Within ML-HSE06 hybrid DFT, Mg3Mo2O9 in P21/m is found to have a static dielectric constant ε0 of 6.2. Ir(001) on BaF2(110) (fluorite structure) was studied in ML-r2SCAN+rVV10 with HSE06 band edges, where its φBn equals 4.3 eV. Within ML-HSE06 hybrid DFT, Cl8Rb6V in Fm-3m is found to have a predicted bandgap energy of 3.9 eV. Ce2InIrS5 in P-3m1 was studied in ML-r2SCAN+rVV10, where its plasma frequency equals 0.9 eV. Within ML-r2SCAN+U+rVV10, Br10Cu3Rb4 in I4/mmm is found to have an enthalpy of formation of -1.2 eV per atom. Within ML-r2SCAN meta-GGA, the neutral Ni vacancy (V_{Ni}) in Co20Ni13Pa15 in F-43m (Ni-rich limit) is found to have a formation enthalpy of 0.6 eV. Within ML-r2SCAN meta-GGA, amorphous Sn–Al–Ga–O (21.4 at.% Sn, 9.3 at.% Al, 5 at.% Ga and 64.3 at.% O) (remark: a learned potential made the glass) is found to have a total dielectric constant (electronic + ionic) of 13. Mg2Zr in I4/mmm was studied in ML-GGA-PBEsol, where its electron-phonon resistivity at 300 K equals 31 μΩ-cm. Within ML-r2SCAN meta-GGA, a dilute Hf impurity in germanium in Fm-3m is found to have an enthalpy of solution from the pure element of 0.6 eV. Ga3GeIrRhSc3 in P-6 was studied in ML-r2SCAN meta-GGA, where its plasma frequency equals 3.4 eV. Within ML-r2SCAN+rVV10, AgCsKSb in P21/m is found to have a predicted bandgap energy of 1.4 eV. Within ML-r2SCAN meta-GGA, Al2GaInO6 in C2/m (remark: without LO-TO splitting) is found to have a highest phonon wavenumber at q = 0 (without LO–TO splitting) of 817 cm-1. A (11-1)-oriented surface of mercury(I) azide in P21/c was studied in ML-r2SCAN+rVV10, where its E_surf equals 0.3 J m⁻². A neutral P vacancy in Ba3BP3 in P4/mmm (P-rich) was studied in ML-r2SCAN meta-GGA, where its formation enthalpy equals 2.3 eV. SrCaSnN2 in P21/c was studied in ML-r2SCAN+rVV10, where its me* equals 0.5 mₑ. the Zn0.875Mg0.125S0.0625Se0.9375/zinc selenide heterojunction grown on GaAs(001) was studied in ML-HSE06 + spin-orbit coupling (remark: this method failed a lab check), where its valence band discontinuity ΔEv (positive if higher in Zn0.875Mg0.125S0.0625Se0.9375) equals -0.1 eV.